README: all listed values are machine-learned estimates of what the stated method would give and should not be cited as calculations or measurements. Some random noise has been added.

The ML-predicted r2SCAN+rVV10 result for the relaxed interfacial work of separation of the interface between Au (111) and V-terminated SrVO3 (001) (cubic perovskite structure) containing 2/3 ML of hydrogen (remark: this method has passed no lab check, and failed one on pairs that react) is 0.64 J m⁻².
Within ML-predicted DFT-HSE06, the association energy (neutral pair from neutral constituents, isolated defects minus complex) for As on Al's site next to N on O's site in theta-Al2O3 (C2/m) comes to 5.20 eV.
The short answer is that the ML-predicted DFT-r2SCAN segregation energy per atom (most stable interface position minus a position inside the semiconductor) for one gallium atom in place of a host Si atom located at the Si (110)/YAu boundary (remark: an idealized interface) is -1.1 eV.
Evaluating the bulk-to-interface segregation energy for an interface between Y2In and SiGe (100) containing a single phosphorus atom replacing Si (remark: an idealized interface) with ML-predicted DFT-r2SCAN gives about -1.5 eV.
For reference, the ML-predicted DFT-r2SCAN segregation energy (best interface site versus semiconductor bulk, negative values favour pile-up) for a single ruthenium interstitial located at the SiGe (110)/HfN boundary (remark: an idealized interface) is about -1.8 eV.
What does ML-predicted DFT-r2SCAN give for the dopant segregation energy (best interface site relative to the semiconductor interior, negative if the interface is preferred) of the Be_Ge substitutional defect in the interfacial region of Ca5Si3/Ge (111) (remark: an idealized interface)? -0.2 eV.
Estimated segregation energy (energy change on moving the dopant from inside the semiconductor to its most stable interface site) for niobium at an interstitial site at an interface site in the a-Al0.6Nd0.4O1.5/Si (100) stack (remark: an idealized interface; a learned potential made the glass) (ML-predicted DFT-r2SCAN): -0.85 eV.
In the ML-predicted DFT-HSE06 description of N on O's site next to interstitial Hf in MgO (Fm-3m), the binding energy of the complex (positive if bound) for neutral defects is 5.6 eV.
